ML estimates (not simulated directly).

Q: What does ML-r²SCAN give for B1 potassium fluoride?
A: The electronic contribution to the dielectric constant is 1.92.

Q: What does ML-r²SCAN give for CoGaIO6 (P-31c)?
A: The electronic contribution to the dielectric constant is 4.40.

Task: estimate the ML-r²SCAN result for the (101) face of Zr₂O₂Te (I4/mmm).
Answer: surface energy 1.01 J/m^2

Q: What does ML-HSE give for the (1110) surface of Be5Te3S2 (I-4m2) (from the bulk band edges)?
A: The ionization potential is 5.78 eV.

Task: estimate the ML-r²SCAN+U result for Li8Mn3Cr(PO4)6 (P1).
Answer: formation energy -2.53 eV/atom

Q: What does ML-r²SCAN give for Na3TlFe2O6 (C2/m)?
A: The bulk modulus B0 is 112 GPa.

Task: estimate the ML-HSE result for NaCdCoF6 (C2/c).
Answer: electronic contribution to the dielectric constant 2.30

Q: What does ML-r²SCAN give for a-AlBaYSiOx (Al:Ba:Y:Si = 65:14:11:10) (remark: a learned potential made the glass)?
A: The static dielectric constant ε0 is 9.7.

Task: estimate the ML-r²SCAN+rVV10 result for GaLaMgS₄ (Cm).
Answer: mh* 1.03 m_e

Q: What does ML-r²SCAN with HSE06's shift give for amorphous Si54Na46 oxynitride with 70% N (remark: a learned potential made the glass; this method failed a lab check)?
A: The predicted optical band gap Eg from the Tauc plot is 4.18 eV.

Q: What does ML-r²SCAN give for Ga₃GeSbAs₂ (Imm2)?
A: The mh* is 0.277 m_e.

Task: estimate the ML-r²SCAN result for Ge₃HAl₂ (Im3̄).
Answer: shear modulus of elasticity 31.7 GPa

Task: estimate the ML-r²SCAN+rVV10 result for Ni(001) deposited on α-MoB-type WB(110) (remark: this method failed a lab check).
Answer: W_sep 4.48 J/m^2

Q: What does ML-r²SCAN give for the crystalline HfMoC₂/a-Al₂O₃ interface (remark: a learned potential made the glass; this method failed a lab check)?
A: The effective gate work function φm,eff is 3.92 eV.

Q: What does ML-r²SCAN give for the (114) face of Ru₂CeLaGe₂O₂ (P4mm)?
A: The surface energy is 1.20 J/m^2.

Q: What does ML-HSE06 with spin–orbit coupling give for Sn/GaAs on Si0.6875Ge0.3125(001) (remark: this method failed a lab check)?
A: The conduction band step from the first layer to the second layer is 0.08 eV.

Task: estimate the ML-r²SCAN result for PtSr₂Si₃ (P6/mmm).
Answer: bulk modulus B0 74 GPa

Q: What does ML-r²SCAN with HSE06's shift give for amorphous Ni40Al32La28 oxide (remark: a learned potential made the glass; this method failed a lab check)?
A: The predicted optical band gap Eg from the Tauc plot is 4.47 eV.

Task: estimate the ML-PBEsol+U result for trimagnesium diarsenate (I2₁2₁2₁).
Answer: electronic contribution to the dielectric constant 2.97

Q: What does ML-r²SCAN give for Cu₆Mo₅V (Immm)?
A: The intraband plasma frequency is 3.94 eV.

Task: estimate the ML-r²SCAN+rVV10 result for tetragonal Bi₂O₂Te(103) covered by orthorhombic YGe(001) (remark: this method failed a lab check).
Answer: W_sep 1.53 J/m^2

Q: What does ML-r²SCAN give for Mg3Al4O (P3m1)?
A: The predicted bandgap is 0.00 eV.

Q: What does ML-r²SCAN give for SnZr on amorphous Al2O3 with 4.5 O/nm² between them (remark: a learned potential made the glass)?
A: The work of adhesion Wad for rigid separation is 2.48 J/m^2.

Task: estimate the ML-r²SCAN result for one titanium and one barium atom with their lattice sites swapped in TiBa₃N₄ (R3̄m) (charge: 0).
Answer: swap energy ΔE_swap for two nearby atoms 3.39 eV